Formula, Symmetry, Method, Refractive index at long wavelengths
CsGeBrF2, P21/m, ML-r²SCAN+rVV10 shifted to the HSE06 gap, 1.8
Ti3Re10H20C3Cl10O4, P-1, ML-r²SCAN+rVV10 shifted to the HSE06 gap, 2.4
NaYI4, No. 12, ML-r²SCAN shifted to the HSE06 gap + spin-orbit coupling, 2.0
MnLaS2Br, No. 12, ML-r²SCAN+rVV10 shifted to the HSE06 gap, 2.3
NaBe4P3, No. 166, ML-r²SCAN shifted to the HSE06 gap, 2.8
LiSbO3, No. 2, ML-r²SCAN shifted to the HSE06 gap, 1.8
CaAlON, No. 29, ML-r²SCAN shifted to the HSE06 gap, 1.9
Sr3SnS4, No. 160, ML-r²SCAN shifted to the HSE06 gap, 2.5
C6H4Cl4GaNOTe, P-1, ML-r²SCAN+rVV10 shifted to the HSE06 gap, 2.0
Tm2Lu2ZnO7, No. 15, ML-r²SCAN+rVV10 shifted to the HSE06 gap, 1.9
LaHfSbO5, No. 29, ML-r²SCAN shifted to the HSE06 gap, 2.1
FrH12PbI3N4, No. 62, ML-r²SCAN+rVV10 shifted to the HSE06 gap, 1.9
Li4Ba3As4, No. 71, ML-r²SCAN shifted to the HSE06 gap, 2.9
Tl2MnAuF6, No. 9, ML-r²SCAN+U+rVV10 shifted to the HSE06 gap, 1.9
NaNbB2O6, No. 36, ML-r²SCAN shifted to the HSE06 gap, 1.8
SrLa2SiO3N2, No. 19, ML-r²SCAN shifted to the HSE06 gap, 2.2
FeP4, No. 14, ML-r²SCAN shifted to the HSE06 gap, 3.6
CoAsO4, I-4, ML-r²SCAN+U shifted to the HSE06 gap, 1.7
Ra2AlO3F, No. 107, ML-r²SCAN shifted to the HSE06 gap, 1.9
CaIn2SnBr6, No. 146, ML-r²SCAN+rVV10 shifted to the HSE06 gap, 2.1
C2H6N4O4PRb, No. 43, ML-r²SCAN+rVV10 shifted to the HSE06 gap, 1.6
Fr2Ag2PdCl6, No. 12, ML-r²SCAN+rVV10 shifted to the HSE06 gap, 1.9
PdB12S11O54, No. 1, ML-r²SCAN+rVV10 shifted to the HSE06 gap, 1.7
Cs5GaSn2, No. 11, ML-r²SCAN shifted to the HSE06 gap, 3.1